Estimates, from a fitted model

ML-estimated lattice parameter [Å]:
InZnBr4 (No. 112): 7.30
Fe1.5Ti0.5O3 (No. 167): 5.268
Mo0.88Zr0.12B2 (No. 191): 3.102
LaPt1.51Ge2.49 (P4/nmm): 4.820
Cu2ZnSn0.52Ge0.48Se4 (No. 82): 5.673
Rh57Ga16Fe27 (No. 221): 4.351
CdCaSi (No. 189): 7.33
Fe8Ga41 (No. 148): 8.24